# Predictions of a model fitted to DFT for known or invented materials (not calculations)

NiCuSn8 intermetallic (C222), (010) face / ML-RPBE / ΔE_C (RPBE): 4.2 eV
C13H15NO5S (P-1), (001) face / ML-RPBE / ΔE_H (RPBE): 0.5 eV
Er2CuAl8 intermetallic (P4/mmm) / ML-PBEsol / formation energy from the elements: -0.4 eV/atom
ordered Si0.5Ge0.5Se2 (P-42c) / ML-r2SCAN and r2SCAN+rVV10 / electronic dielectric constant: 6.4
Ca8AuZn2 (C2/m), (010) surface / ML-r2SCAN / WF: 2.8 eV
TiTa3Nb6 (P21/m), (100) surface / ML-r2SCAN / WF: 3.7 eV
a-SiO2-TiO2-La2O3 (molar ratio 50.3:35.4:14.3) / ML-r2SCAN+rVV10 (remark: a learned potential made the glass) / elastic modulus (E): 81 GPa
Hg2H3Cl (P-3m1), (10-11) surface, from the bulk band edges / ML-r2SCAN / valence band maximum below the vacuum level: 6.3 eV